monoclinic zinc orthoborate, (201̄) facet, from the bulk band edges / ML-r²SCAN / ionization potential 7.2 eV
amorphous Ta73La11Bi10Zr6 oxide / ML-r²SCAN+rVV10 (remark: a learned potential made the glass) / Young's modulus (Y) 87 GPa